Estimated by a model fitted to DFT

ML-HSE06 gives In on Ga's site next to a vacancy of Ga in wurtzite GaN (P63mc) a pair binding energy (energy released on pairing) for In(Ga)⁰ + Va(Ga)³⁻ -> (In(Ga)-Va(Ga))³⁻ of 0.09 eV.
estimated HSE06 gives a defect pair of a Ga-on-Al substitution and a Fe-on-Al substitution in 2H-AlN a pair binding energy (energy released on pairing) for Fe(Al)¹⁺ + Ga(Al)⁰ -> (Fe(Al)-Ga(Al))¹⁺ of 0 eV.
surrogate HSE06 gives a vacancy of Hf next to interstitial Cu in monoclinic HfO2 (P21/c) a pair binding energy (energy released on pairing) for neutral defects of 6.87 eV.
estimated HSE06 gives a defect pair of a Na-on-Zn substitution and a Ca-on-Zn substitution in wurtzite ZnO (P6₃mc) a pair binding energy (energy released on pairing) for neutral defects of 0.08 eV.
ML-HSE06 predicts that a defect pair of the Ni interstitial and a Mo-on-Ga substitution in monoclinic Ga₂O₃ has a pair binding energy (energy released on pairing) for Mo(Ga)⁰ + Niᵢ⁰ -> (Mo(Ga)-Niᵢ)⁰ of 0.36 eV.
ML-predicted HSE06 predicts that Fe on Ti's site next to Ta on Ti's site in rutile TiO2 (P42/mnm) has a pair binding energy (energy released on pairing) for neutral defects of 2.35 eV.
ML-estimated HSE06 predicts that a defect pair of a Se-on-Si substitution and a S-on-C substitution in 4H-SiC has a pair binding energy (energy released on pairing) for neutral defects of 1.56 eV.
ML-estimated HSE06 predicts that a defect pair of interstitial O and a C-on-O substitution in quartz (SiO₂) (P3₂21) has a pair binding energy (energy released on pairing) for C(O)²⁺ + Oᵢ⁰ -> (C(O)-Oᵢ)²⁺ of 5.16 eV.
estimated HSE06 gives a defect pair of the Li interstitial and a Te-on-O substitution in monoclinic InGaZnO₄ (P2/m) (alloy with ordered site occupancy) a pair binding energy (energy released on pairing) for Te(O)²⁺ + Liᵢ¹⁺ -> (Te(O)-Liᵢ)³⁺ of -0.25 eV.
estimated HSE06 gives Y on Al's site next to Zn on Al's site in θ-Al2O3 (C2/m) a pair binding energy (energy released on pairing) for Y(Al)⁰ + Zn(Al)¹⁻ -> (Y(Al)-Zn(Al))¹⁻ of 0.08 eV.
surrogate HSE06 gives a defect pair of a La-on-B substitution and a C-on-N substitution in h-BN (P6₃/mmc) a pair binding energy (energy released on pairing) for C(N)¹⁻ + La(B)⁰ -> (C(N)-La(B))¹⁻ of 0.24 eV.
surrogate HSE06 gives a defect pair of a Zn-on-Zr substitution and a Ca-on-Hf substitution in monoclinic HfZrO₄ (Pc) (alloy with ordered site occupancy) a pair binding energy (energy released on pairing) for neutral defects of 1.2 eV.
ML-estimated HSE06 predicts that a defect pair of the vanadium interstitial and the Cr interstitial in diamond cubic Si has a pair binding energy (energy released on pairing) for Crᵢ¹⁺ + vanadiumᵢ¹⁺ -> (Crᵢ-vanadiumᵢ)²⁺ of 0.33 eV.
estimated HSE06 gives Mg on Mo's site next to W on Mo's site in 2H-MoS2 (P63/mmc) a pair binding energy (energy released on pairing) for Mg(Mo)⁰ + W(Mo)⁰ -> (Mg(Mo)-W(Mo))⁰ of 0.03 eV.
estimated HSE06 gives a defect pair of a S-on-O substitution and a Na-on-La substitution in rhombohedral perovskite LaAlO₃ a pair binding energy (energy released on pairing) for Na(La)²⁻ + S(O)⁴⁺ -> (Na(La)-S(O))²⁺ of 2.28 eV.
surrogate HSE06 gives Cd on Zr's site next to Ti on Zr's site in monoclinic ZrO2 (P21/c) a pair binding energy (energy released on pairing) for Cd(Zr)⁰ + Ti(Zr)⁰ -> (Cd(Zr)-Ti(Zr))⁰ of 0.35 eV.